{"formula": "hexagonal GeSi₇Ta₄", "sg": "P6₂22", "case": "Va_Ta (q = 0), Ta-rich conditions", "xc": "ML-DFT-r2SCAN", "defect formation enthalpy ΔH_f [eV]": 2.7}
{"formula": "ThGe2O6", "sg": "C2/m", "xc": "ML-DFT-HSE06", "total (electronic + ionic) dielectric constant": 16}